At the ML-r2SCAN, quasi-harmonic to first order level, Mg2VO3(PO4) (Cm) shows an average linear CTE at room temperature (r2SCAN) of 7.2 ppm/K.